Estimated by a model fitted to DFT

{"formula": "tetragonal LaOF(100) on a cubic ZnTe(100) substrate", "xc": "surrogate r2SCAN+rVV10", "work per unit area to separate the interface into two free surfaces [J m⁻²]": 0.89}
{"formula": "rhombohedral RbLaS2(10-14) on a tetragonal Cu2HgSiTe4(001) substrate", "xc": "surrogate r2SCAN+rVV10", "work per unit area to separate the interface into two free surfaces [J m⁻²]": 0.63}
{"formula": "orthorhombic Mo2C(010) on a cubic ScSe(100) substrate", "xc": "surrogate r2SCAN+rVV10", "work per unit area to separate the interface into two free surfaces [J m⁻²]": 2.31}
{"formula": "Pb(001) on tetragonal zirconia-structured HfO2(101)", "xc": "surrogate r2SCAN+rVV10", "remark": "this method failed a lab check: a work of adhesion's change between two substrates", "reversible work per unit area to separate the interface into two free surfaces [J m⁻²]": 0.44}
{"formula": "orthorhombic BiTi8O7(010) on a cubic VH2(111) substrate", "xc": "surrogate r2SCAN+rVV10", "work per unit area to separate the interface into two free surfaces [J m⁻²]": 1.67}
{"formula": "rhombohedral AlF3(01-12) on a tetragonal K2PtCl4(001) substrate", "xc": "surrogate r2SCAN+rVV10", "work per unit area to separate the interface into two free surfaces [J m⁻²]": 0.21}
{"formula": "bct In(110) on a hexagonal K3Bi(0001) substrate", "xc": "surrogate r2SCAN+rVV10", "remark": "this method failed a lab check: work of separation", "work per unit area to separate the interface into two free surfaces [J m⁻²]": 0.76}
{"formula": "Pnnm OsP2(001) on I-42d CuAlS2(101)", "xc": "surrogate r2SCAN+rVV10", "work per unit area to separate the interface into two free surfaces [J m⁻²]": 1.45}
{"formula": "Rh(111) on NiGe(111)", "xc": "surrogate r2SCAN+rVV10", "remark": "this method has passed no lab check, and failed one on pairs that react", "reversible work per unit area to separate the interface into two free surfaces [J m⁻²]": 3.91}
{"formula": "hexagonal Dy(0001) on a tetragonal Mo5Ge3(110) substrate", "xc": "surrogate r2SCAN+rVV10", "work per unit area to separate the interface into two free surfaces [J m⁻²]": 3.45}
{"formula": "I4/mcm W2B(101) on P63mc Ru7B3(11-20)", "xc": "surrogate r2SCAN+rVV10", "work per unit area to separate the interface into two free surfaces [J m⁻²]": 6.27}
{"formula": "orthorhombic SrSn(010) on a cubic BAs(110) substrate", "xc": "surrogate r2SCAN+rVV10", "remark": "this method failed a lab check: work of separation", "work per unit area to separate the interface into two free surfaces [J m⁻²]": 0.83}
{"formula": "D0a Cu3Al(001) on a tetragonal TlAlF4(001) substrate", "xc": "surrogate r2SCAN+rVV10", "remark": "this method failed a lab check: work of separation", "work per unit area to separate the interface into two free surfaces [J m⁻²]": 0.36}
{"formula": "I4/mmm MoSi2(001) on P-3m1 BaMg2Bi2(10-11)", "xc": "surrogate r2SCAN+rVV10", "remark": "this method failed a lab check: work of separation", "work per unit area to separate the interface into two free surfaces [J m⁻²]": 1}
{"formula": "cubic ZnTe(110) on an orthorhombic CaCl2(010) substrate", "xc": "surrogate r2SCAN+rVV10", "work per unit area to separate the interface into two free surfaces [J m⁻²]": 0.67}
{"formula": "orthorhombic Y3TaO7(010) on a HfO2(010) [Pbca] substrate", "xc": "surrogate r2SCAN+rVV10", "work per unit area to separate the interface into two free surfaces [J m⁻²]": 2.05}